Properties predicted by machine learning for possibly hypothetical materials (not simulated directly):

ML-DFT-r2SCAN run on TaNb2Zn2Ga4 (space group C2/m) finished: inverse volume compressibility = 147 GPa
ML-DFT-r2SCAN run on Sr2In6B (space group Fm-3m) finished: inverse volume compressibility = 45 GPa
ML-DFT-r2SCAN run on Ca4BiH2Pb (space group I4mm) finished: inverse volume compressibility = 37 GPa
ML-DFT-r2SCAN run on V4AlGeC2 (space group P-6m2) finished: inverse volume compressibility = 192 GPa
ML-DFT-r2SCAN run on BaRhGe3 (space group I4mm) finished: inverse volume compressibility = 82 GPa
ML-DFT-r2SCAN run on Ta4GaC2P (space group P-6m2) finished: inverse volume compressibility = 225 GPa
ML-DFT-r2SCAN run on Ba2Bi2O (space group Pccm) finished: inverse volume compressibility = 31 GPa
ML-DFT-r2SCAN run on SrLa2Ag3 (space group P4/mmm) finished: inverse volume compressibility = 44 GPa
ML-r2SCAN+U run on Yb3Cr3O8 (space group R-3m) finished: inverse volume compressibility = 174 GPa
ML-DFT-r2SCAN run on Sm16AgAsPt2S18 (space group P-3) finished: inverse volume compressibility = 79 GPa
ML-DFT-r2SCAN run on NiPd2In3 (space group P4/mmm) finished: inverse volume compressibility = 135 GPa
ML-DFT-r2SCAN run on Ca5TaNbO12 (space group C2/m) finished: inverse volume compressibility = 128 GPa
ML-r2SCAN+rVV10 run on Ni2CuZrS5 (space group Cmc21) finished: inverse volume compressibility = 69 GPa
ML-DFT-r2SCAN run on Ag4GeF10 (space group I4/m) finished: inverse volume compressibility = 70 GPa
ML-DFT-r2SCAN run on Cs2RaCa3Nb6O20 (space group P1) finished: inverse volume compressibility = 66 GPa
ML-r2SCAN+rVV10 run on Ba2ZnSnSe5 (space group Cmc21) finished: inverse volume compressibility = 41 GPa
ML-DFT-r2SCAN run on Sc5AuAl6 (space group Immm) finished: inverse volume compressibility = 88 GPa
ML-DFT-r2SCAN run on ScNbS (space group Pnma) finished: inverse volume compressibility = 134 GPa
ML-DFT-r2SCAN run on Y2Sb2Ga (space group P-3m1) finished: inverse volume compressibility = 58 GPa
ML-r2SCAN+U run on Mn3C7O13I (space group F-43c) finished: inverse volume compressibility = 58 GPa
ML-DFT-r2SCAN run on MgSc6Ge4B6W2 (space group P-3m1) finished: inverse volume compressibility = 127 GPa
ML-DFT-r2SCAN run on Ho2ZrMnIn12Ni5 (space group P-1) finished: inverse volume compressibility = 86 GPa
ML-DFT-r2SCAN run on AuSi3P2 (space group P1) finished: inverse volume compressibility = 93 GPa
ML-DFT-r2SCAN run on Hf2Co3B2 (space group P21212) finished: inverse volume compressibility = 220 GPa